{"compound": "4H-SiC–a-Ge₀.₆Sc₀.₄O₁.₈ interface", "method": "ML-r2SCAN with hybrid band edges", "remark": "a learned potential made the glass; this method failed a lab check", "conduction-edge offset (barrier for electrons) [eV]": 0.35}